Cu$_3$C (Pnma) by ML-r²SCAN, quasi-harmonic to first order → mean linear thermal expansion at 300 K by r2SCAN 14.2 10⁻⁶/K
B$_2$AsP (Pmc2$_1$) by ML-r2SCAN → mean linear thermal expansion at 300 K 4.0 ppm/K
SrLa$_4$In$_3$As$_2$Pd$_2$Ru$_3$ (P3m1) by ML-r2SCAN → mean linear thermal expansion at 300 K 11.5 ppm/K
Zn35MnO36 (P3m1) by ML-r²SCAN, quasi-harmonic to first order → mean linear thermal expansion at 300 K by r2SCAN 4.5 10⁻⁶/K
LaCrSeO$_6$ (P-31c) by ML-r²SCAN+U → mean linear thermal expansion at 300 K 4.2 ppm/K
ScB2C2 (Pbam) by ML-r2SCAN → mean linear thermal expansion at 300 K 5.6 ppm/K
Li3Co3Mo4B20 (Imm2) by ML-r²SCAN, quasi-harmonic to first order → mean linear thermal expansion at 300 K by r2SCAN 6.4 10⁻⁶/K
Co$_4$As$_3$S$_5$ (R3) by ML-r²SCAN, quasi-harmonic to first order → mean linear thermal expansion at 300 K by r2SCAN 9.2 10⁻⁶/K
BaCa$_2$Mo$_3$O$_{12}$ (C2) by ML-r²SCAN, quasi-harmonic to first order → mean linear thermal expansion at 300 K by r2SCAN 14.4 10⁻⁶/K
Sr$_3$Al$_2$Mo$_4$N$_{12}$ (Cc) by ML-r2SCAN → mean linear thermal expansion at 300 K 5.7 ppm/K
Ti4CS5 (Cccm) by ML-r2SCAN → mean linear thermal expansion at 300 K 10.7 ppm/K
Al32O47 (P2) by ML-r²SCAN, quasi-harmonic to first order → mean linear thermal expansion at 300 K by r2SCAN 4.9 10⁻⁶/K